Estimates, from a fitted model

Table. ML-estimated volume per atom [Å³/atom].
B6CdF2La6O24Si3: 11.92
orthorhombic AgH4N3O3 (#33): 10.26
Cl6GeLi2: 22.5
TlAs2H5Se8: 21.9
As4Ga3Na3: 22.8
CuH5In2O4P: 11.05
B6Cl6Cs: 22.0
CsF27I2Nb2Sn: 16.33